Machine-learning estimates, not calculations

corundum (Al2O3), Fe_{Al}-I_{O} complex by ML-predicted hybrid DFT (HSE06) => Eb for Fe_{Al}[-] + I_{O}[+] → (Fe_{Al}-I_{O})[0] (positive means attraction) 1.21 eV
HfZrO4 (Pc), B on Zr's site next to Sc on Zr's site, an ordered alloy by surrogate hybrid DFT (HSE06) => Eb for B_{Zr}[3-] + Sc_{Zr}[-] → (B_{Zr}-Sc_{Zr})[4-] (positive means attraction) -0.23 eV
3C-GaP, Cl_{P}-Sc_{Ga} complex by estimated hybrid DFT (HSE06) (remark: shallow levels aren't counted) => (2+/+) double donor level below the conduction band 0.87 eV
3C-SiC, vacancy-assisted diffusion of substitutional W on Si sites, charge state -1 by surrogate DFT (r2SCAN) => migration barrier 4.07 eV
HfO2 (Pca21), C_{O}-Nb_{Hf} complex by estimated hybrid DFT (HSE06) => Eb for C_{O}[2-] + Nb_{Hf}[2-] → (C_{O}-Nb_{Hf})[4-] (positive means attraction) -0.1 eV
GaAs (F-43m), Cr migration by the interstitial mechanism, zinc-blende, charge +3 by ML-predicted DFT (r2SCAN) => migration barrier 1.26 eV
cuprite Cu2O, Mo hopping between interstitial positions, charge state +4 by ML-predicted DFT (r2SCAN) => migration barrier 1.29 eV
bulk 2H-WSe2, B hopping between interstitial positions, charge state +1 by ML-predicted DFT (r2SCAN) => migration barrier 1.06 eV
β-Si3N4 (P63/m), Sc on Si's site next to interstitial Mn by estimated hybrid DFT (HSE06) => Eb for Sc_{Si}[-] + Mn_{i}[0] → (Sc_{Si}-Mn_{i})[-] (positive means attraction) 0.44 eV
diamond-cubic Ge, vanadium hopping between interstitial positions, charge state +3 by ML-predicted hybrid DFT (HSE06) => migration barrier 0.99 eV
zincblende GaSb, vacancy-assisted diffusion of substitutional C on Ga sites, charge state 0 by ML-DFT (r2SCAN) => migration barrier 2.21 eV
diamond (C), Co_{i}-Fe_{i} complex by estimated hybrid DFT (HSE06) (remark: shallow levels aren't counted) => (2+/+) double donor level above the valence band 2.06 eV